ML-HSE06 hybrid DFT predicts that the (110) facet of cubic AgBr in Fm-3m (from the bulk band edges) has an ionization potential (IP) of 6.6 eV.
ML-HSE06 hybrid DFT gives the (0001) facet of rhombohedral NiGeF6 in R-3 (from the bulk band edges) an ionization potential (IP) of 11.4 eV.